crystal  method  remark  result
Im-3m W(100) on R-3m Bi2Te2S(0001)  ML-r2SCAN+rVV10  this method failed a lab check  W$_{sep}$ 2.34 J m⁻²
amorphous aluminum magnesium silicon oxide (Mg/(Al+Mg+Si) = 0.37, Si/(Al+Mg+Si) = 0.22)  ML-r2SCAN+rVV10  a learned potential made the glass  per-atom formation energy -3.08 eV/atom